- Ta3Y8PbO21 (C2): ML-HSE06 estimated band gap 1.99 eV
- PbGe12Ti11O48 (P1): ML-HSE06 estimated band gap 4.12 eV
- Cu2Ge (P-62m), V_Ge^× defect, Ge-rich conditions: ML-r²SCAN formation energy -0.25 eV
- Sb2S3 (Pnma), P_S defect, defect formation energy minimized over growth conditions: ML-r2SCAN+rVV10 with HSE06 band edges (remark: further charges may be stable) formation energy with Fermi level in mid gap 0.76 eV
- AgBiSe2 (P21/m): ML-r2SCAN and r2SCAN+rVV10 static dielectric constant 67
- Lu4Sr3O9 (R3): ML-r²SCAN electronic permittivity 3.75
- PtAl2Ca (Cmcm): ML-r²SCAN formation energy -0.90 eV per atom
- SnCu2Te3 (Cc), (010) surface plane: ML-r2SCAN+rVV10 work function 4.89 eV
- GaGeTe2 (P-6m2): ML-r²SCAN estimated band gap 0.00 eV
- Mo3La2O12 (P-42_1m), V_O^× defect, O-rich conditions: ML-r²SCAN formation energy 4.99 eV
- InCsO2 (R-3m), (0001) surface plane, from the bulk band edges: ML-r²SCAN ionization energy 1.85 eV
- a-SiO2/a-HfO2 interface with Ce–Yb oxide interlayer (cation ratio 75:25): ML-r²SCAN (remark: a learned potential made the glass; this method failed a lab check; the HfO2 is largely crystalline) threshold shift -0.405 V